PrLa2O4Cl (P4/mmm); ML-r2SCAN; electron effective mass including polaronic renormalisation: 1.35 m0
zinc fluoride (ZnF2) (P42/nmc); ML-r2SCAN+rVV10 and r2SCAN; electron effective mass including polaronic renormalisation: 0.93 m0
Ac2Sn2O7 (Fd-3m); ML-r2SCAN; electron effective mass including polaronic renormalisation: 0.400 m0
CaIn2Sb2 (P63/mmc); ML-r2SCAN+rVV10 and r2SCAN; electron effective mass including polaronic renormalisation: 0.158 m0
Li5Pr4Ge4O16F (I-4); ML-r2SCAN; electron effective mass including polaronic renormalisation: 0.87 m0
NaDyTe2 (R-3m); ML-r2SCAN; electron effective mass including polaronic renormalisation: 0.57 m0
Na2Mg2AlH8Rh (P21); ML-r2SCAN; electron effective mass including polaronic renormalisation: 1.11 m0
K18Y3NpS15 (P63mc); ML-r2SCAN+rVV10 and r2SCAN; electron effective mass including polaronic renormalisation: 1.31 m0
zinc bromide (ZnBr2) (I-42d); ML-r2SCAN+rVV10 and r2SCAN; electron effective mass including polaronic renormalisation: 0.42 m0
Dy2ThP15 (P21/c); ML-r2SCAN; electron effective mass including polaronic renormalisation: 0.67 m0
LiNiPaSe3 (P21/m); ML-r2SCAN; electron effective mass including polaronic renormalisation: 4.8 m0
MnGeO4 (Pmmm); ML-r2SCAN; electron effective mass including polaronic renormalisation: 1.12 m0